Within ML-r²SCAN+rVV10 with HSE06 band edges, the TaN(100)/ML phosphorene contact (remark: this method failed a lab check) is found to have an electron injection barrier of 0.36 eV.

Within ML-HSE06 with spin–orbit coupling, the interface of InxAl1−xP (x = 0.375) with In0.1875Al0.3125Ga0.5As on GaAs(110) (remark: this method failed a lab check) is found to have a barrier height for electrons going from In0.375Al0.625P to In0.1875Al0.3125Ga0.5As of 0.08 eV.

KSb3Se5 (P21/c) was studied in ML-r²SCAN+rVV10, where its low-frequency dielectric constant equals 32.8.

Ta2RuPd6 (C2/m) was studied in ML-PBEsol, where its predicted Eg equals 0.00 eV.

Cu migration by the vacancy mechanism in Cu2InGaTe4 (I-42m) (charge: 1, path: the easiest) was studied in ML-HSE06 on a learned potential's paths, where its diffusion energy barrier equals 1.02 eV.

the Hf2Ga3/c-BN(001) contact was studied in ML-r²SCAN with HSE06 band edges (remark: this method failed a lab check), where its electron injection barrier equals 3.03 eV.

The (001) surface of Sr3Ga2(PO4)4 (P21/c) was studied in ML-r2SCAN, where its surface energy per unit area equals 0.83 J/m².

Antisite Al on the Li sublattice in Cs2LiAl3H12 (R-3m) (in the growth limit that most favours this defect) was studied in ML-r²SCAN with HSE06 band edges (remark: further charges may be stable), where its E_form (EF at midgap) equals 0.57 eV.